A fitted model's guesses for known or invented materials.

[ML-r²SCAN+U] pyrochlore Mn2Y2O7: bulk elastic modulus = 208 GPa
[ML-DFT (r2SCAN)] Zr5TiN2 (Pmn21): bulk elastic modulus = 144 GPa
[ML-DFT (r2SCAN)] Pb4Ti5O (I4/m, tetragonal): bulk elastic modulus = 78 GPa
[ML-DFT (r2SCAN)] ThY6Se8 (Cmmm, orthorhombic): bulk elastic modulus = 75 GPa